Machine-learning estimates for materials that may not exist (not calculations).

Crystal; Space group; System; Method; Ionization potential (IP) [eV]
(0001)-oriented GaSrGeH surface; #156; from the bulk band edges; ML-hybrid DFT (HSE06); 2.71
(1 1 0)-oriented BiBa3I3 surface; #221; from the bulk band edges; ML-r2SCAN+rVV10; 2.93
(0 1 0)-oriented RuK2O3 surface; #15; from the bulk band edges; ML-DFT (r2SCAN); 2.54
(0 0 1)-oriented MoSnO5 surface; #9; from the bulk band edges; ML-hybrid DFT (HSE06); 9.58
(1 0 0)-oriented SnN2O6 surface; #14; from the bulk band edges; ML-hybrid DFT (HSE06); 8.72
Y2In4S9; P21/m; (101) surface, from the bulk band edges; ML-r2SCAN+rVV10; 6.27
(0 0 1)-oriented CdCu2SiTe2Se2 surface; #5; from the bulk band edges; ML-DFT (r2SCAN); 4.81
(1 0 -1)-oriented VMg3O4 surface; #13; from the bulk band edges; ML-r2SCAN+U; 2.49
(01-12)-oriented Nb6Mg3O11 surface; #164; from the bulk band edges; ML-r2SCAN+U; 3.44
(0 0 1)-oriented Cd4Sn6S18 surface; #12; from the bulk band edges; ML-r2SCAN+rVV10; 6.36
(0001)-oriented Be27PoS26 surface; #156; from the bulk band edges; ML-DFT (r2SCAN); 5.30
Ca3SiO; Pm-3m; (100) surface, from the bulk band edges; ML-hybrid DFT (HSE06); 1.72
(1 0 -1)-oriented Zr2SrO5 surface; #6; from the bulk band edges; ML-DFT (r2SCAN); 5.63
(1 1 -2)-oriented Ba3Gd2O7 surface; #12; from the bulk band edges; ML-DFT (r2SCAN); 4.02
(0 0 1)-oriented NaCsS surface; #129; from the bulk band edges; ML-hybrid DFT (HSE06); 3.07
SiSe2 (silicon(IV) selenide); #72; (0 1 0) facet, from the bulk band edges; ML-hybrid DFT (HSE06); 6.27
Ag2GaAlO4; Pc; (010) surface, from the bulk band edges; ML-hybrid DFT (HSE06); 7.09
(1 1 0)-oriented La2AsP surface; #122; from the bulk band edges; ML-DFT (r2SCAN); 3.92
(3 1 -3)-oriented Li2Sb4O11 surface; #12; from the bulk band edges; ML-hybrid DFT (HSE06); 8.79
(1 3 2)-oriented YBaLiTe3 surface; #63; from the bulk band edges; ML-hybrid DFT (HSE06); 4.79
MgSc2S4 (magnesium scandium sulfide); #8; (1 3 0) facet, from the bulk band edges; ML-hybrid DFT (HSE06); 6.34
(1 2 0)-oriented ZnNa2SiS4 surface; #31; from the bulk band edges; ML-DFT (r2SCAN); 5.36
C15H14O4S; P-1; (001) surface, from the bulk band edges; ML-hybrid DFT (HSE06); 5.90
CaTe (calcium monotelluride); #225; (1 0 0) facet, from the bulk band edges; ML-hybrid DFT (HSE06); 4.96